{"compound": "R3̄m CuGaO₂(011̄2)/Pa3̄ ZnSe₂(100) junction", "method": "ML-r2SCAN+rVV10 with HSE06 band edges", "valence-band offset (CuGaO₂ minus ZnSe₂) [eV]": -0.33}
{"compound": "InAsP (P content 37.5%)/Hg₀.₁₈₇₅Cd₀.₈₁₂₅S₀.₈₇₅Se₀.₁₂₅ heterostructure grown on Zn₀.₁₂₅Cd₀.₈₇₅Se(001)", "method": "ML-HSE06 with spin–orbit coupling", "remark": "this method failed a lab check", "valence-band offset (InAs₀.₆₂₅P₀.₃₇₅ minus Hg₀.₁₈₇₅Cd₀.₈₁₂₅S₀.₈₇₅Se₀.₁₂₅) [eV]": 0.82}
{"compound": "1L-Sb₂Te₃/IrO₂(110) interface", "method": "ML-r2SCAN+rVV10 with HSE06 band edges", "remark": "this method failed a lab check", "Ec − EF at the interface [eV]": 0.07}
{"compound": "monoclinic K₂As₂O₆", "space_group": "P2₁/c, No. 14", "system": "neutral missing oxygen atom (V_O), O-rich regime", "method": "ML-r2SCAN+rVV10", "E_f [eV]": 1.80}